ML estimates (not calculations)

With ML-hybrid DFT (HSE06), we obtain for Li$_2$SiMoS$_6$ (Pnn2, No. 34) a refractive index n of 2.37.